# A fitted model's guesses (not calculations)

ML-DFT-r2SCAN run on Pd2Zr3PtLa4 (C2/m, no. 12) finished: predicted band gap = 0.0 eV
ML-r2SCAN+rVV10 run on Mg2SeBr2 (R-3m), (0001) surface finished: valence band maximum below the vacuum level = 6.7 eV
ML-r2SCAN+rVV10 run on non-crystalline GeTe (atomic ratio Ge:Te = 52:48) (remark: a learned potential made the glass) finished: ρ = 5.5 g/cm3
ML-DFT-r2SCAN run on ScAl5ZnSiC6 (Cm) finished: predicted band gap = 1.2 eV
ML-DFT-r2SCAN run on Zr5Ru4Ir (P4/mmm, no. 123) finished: predicted band gap = 0.0 eV
ML-RPBE run on Pt4Zn3Hg2 (Cmmm, no. 65), (010) face finished: RPBE adsorption energy of OOH = 4.3 eV
ML-r2SCAN+rVV10 with HSE06 band edges run on orthorhombic Ni3B(001) on cubic CaF2(111) (remark: this method failed a lab check) finished: electron injection barrier = 3.6 eV
ML-r2SCAN+rVV10 with HSE06 band edges run on LiLaS2 (P21/c, no. 14), S_{i}, in the growth that favours it most (remark: further charges may be stable) finished: E_form (E_F at midgap) = 1.1 eV